Surrogate-model predictions

Si2N2O (Cmc21), nearest-neighbor pair of a N atom at an interstitial site and Mg substituting for Si by surrogate HSE06 -> pair binding energy for a Fermi level at mid-gap 0.33 eV
Si-I, Pd_Si-Cr_i complex by ML-predicted HSE06 -> binding energy associated with Pd_Si(-1) + Cr_i(+1) → Pd_Si–Cr_i(0) 1.36 eV
monoclinic HfO2 (P21/c), complex of Y at a Hf site and a Ni interstitial by ML-estimated HSE06 -> binding energy with pair and constituents neutral 3.3 eV
monoclinic ZrO2 (P21/c), F_i interstitial next to an O_i interstitial by ML-HSE06 -> charge-conserving binding energy for F_i(-1) + O_i(-2) → F_i–O_i(-3) 0.08 eV
BN (F-43m), Be substituting for B and Na substituting for B side by side by surrogate HSE06 -> binding energy (positive if they attract) (between neutral defects) 1.48 eV
theta-Al2O3 (C2/m), Cd_Al-Mg_Al complex by estimated HSE06 -> binding energy with the Fermi level at the conduction band's bottom -0.52 eV
wurtzite ZnO, N on O's site next to S on O's site by ML-predicted HSE06 -> binding energy (positive if they attract) (N_O(+3) + S_O(0) → N_O–S_O(+3)) 0.7 eV
hexagonal La2O3, nearest-neighbor pair of an extra, interstitial chlorine atom and a selenium atom occupying an oxygen site by estimated HSE06 -> binding energy (positive if they attract) (Se_O(0) + Cl_i(-1) → Se_O–Cl_i(-1)) 0.44 eV
ZB InP, interstitial K atom and Si occupying one P site on neighbouring sites by ML-HSE06 -> binding energy (positive if they attract) (between neutral defects) 1.79 eV
rutile SnO2, first-neighbour pair formed by the C-on-Sn substitution and Si on the Sn sublattice by ML-HSE06 -> complex binding energy, C_Sn(+1) + Si_Sn(+1) → C_Sn–Si_Sn(+2) 0.96 eV
bixbyite In2O3, S_O-Sr_In complex by surrogate HSE06 -> binding energy (positive if they attract) (between neutral defects) 1.14 eV
rutile TiO2 (P42/mnm), Y occupying one Ti site paired with Li substituting for Ti at nearest-neighbour distance by ML-estimated HSE06 -> neutral-state association energy 0.86 eV
InGaZnO4 (P2/m), first-neighbour pair formed by Zn substituting for Ga and Te substituting for O, an ordered alloy by ML-predicted HSE06 -> binding energy of the pair in charge state +1 1.41 eV
ZrSiO4 (I41/amd), nearest-neighbour configuration of P on the Si sublattice and one B atom in place of a host Si atom by surrogate HSE06 -> reaction energy gain for B_Si(-1) + P_Si(-3) → B_Si–P_Si(-4) -0.54 eV
4H-SiC (P63mc), complex of substitutional Cr on the C sublattice and S substituting for C by surrogate HSE06 -> binding energy (positive if they attract) (between neutral defects) 0.71 eV
cubic diamond (C), complex of a single Ni atom replacing C and Mg at a site normally held by C at nearest-neighbour separation by ML-estimated HSE06 -> binding energy (positive if they attract) (Mg_C(0) + Ni_C(0) → Mg_C–Ni_C(0)) 6.22 eV
wurtzite AlN, Ca_Al substitution paired with a Fe atom at an interstitial site by ML-estimated HSE06 -> reaction energy gain for Ca_Al(-1) + Fe_i(+1) → Ca_Al–Fe_i(0) 0.91 eV
beta-Ga2O3 (C2/m), H_i-Na_i complex by ML-predicted HSE06 -> energy gain upon H_i(+1) + Na_i(+1) → H_i–Na_i(+2) -0.22 eV
HfZrO4 (Pc), Mn-on-Hf substitution and one P atom in place of a host O atom on neighbouring sites, an ordered alloy by estimated HSE06 -> energy released by the reaction Mn_Hf(+1) + P_O(+5) → Mn_Hf–P_O(+6) 2.5 eV
zinc-blende GaP, N occupying one P site paired with As on the Ga sublattice at nearest-neighbour distance by ML-HSE06 -> pair binding energy (As_Ga(0) + N_P(0) → As_Ga–N_P(0)) 0.7 eV
zinc-blende ZnS, Ta at a Zn site paired with substitutional Y on the Zn sublattice by surrogate HSE06 -> binding energy for E_F pinned at the conduction band's bottom 0.38 eV
fluorite CaF2, nearest-neighbour configuration of O substituting for F and the Cl interstitial by surrogate HSE06 -> binding energy (positive if they attract) (O_F(-1) + Cl_i(-1) → O_F–Cl_i(-2)) 0.01 eV
α-quartz SiO2 (P3221), B_Si-Hf_Si complex by estimated HSE06 -> complex binding energy with E_F at the conduction band's bottom 0.3 eV
rock-salt MgO, 1NN complex of Cl at a site normally held by O with a single K interstitial by surrogate HSE06 -> complex binding energy, Cl_O(+1) + K_i(+1) → Cl_O–K_i(+2) -0.34 eV
zinc-blende SiGe (F-43m), V_Ge defect with Be occupying one Ge site as its nearest neighbour, an ordered alloy by ML-estimated HSE06 -> binding energy (positive if they attract) (Be_Ge(-2) + v_Ge(-1) → Be_Ge–v_Ge(-3)) -0.12 eV
zinc-blende CdTe (F-43m), Si occupying one Te site immediately neighbouring Fe at a site normally held by Cd by estimated HSE06 -> binding energy (Fermi level at mid-gap) 0.29 eV
HfSiO4 (I41/amd), beryllium substituting for hafnium paired with beryllium on the hafnium site by surrogate HSE06 -> binding energy (positive if they attract) (Be_Hf(0) + Be_Hf(+1) → Be_Hf–Be_Hf(+1)) 1.88 eV
wurtzite GaN, iron interstitial beside a silicon atom occupying a gallium site by ML-estimated HSE06 -> complex binding energy, Si_Ga(+1) + Fe_i(+2) → Si_Ga–Fe_i(+3) -1 eV
bulk 2H-MoS2, Mg on Mo's site next to Se on S's site by surrogate HSE06 -> binding energy (positive if they attract) (Mg_Mo(-2) + Se_S(0) → Mg_Mo–Se_S(-2)) 0.06 eV
zinc-blende GaAs, substitutional N on the As site paired with an interstitial Cl atom at nearest-neighbour distance by ML-predicted HSE06 -> binding energy (positive if they attract) (N_As(0) + Cl_i(-1) → N_As–Cl_i(-1)) 0.65 eV
cubic BAs (F-43m), single K interstitial adjacent to Ge on the B sublattice by surrogate HSE06 -> binding energy at E_F = the valence band's top -0.4 eV
β-Si3N4, nearest-neighbour pair of an extra N atom between lattice sites and Cr at an interstitial site by ML-estimated HSE06 -> binding energy (positive if they attract) (Cr_i(0) + N_i(-3) → Cr_i–N_i(-3)) 1.51 eV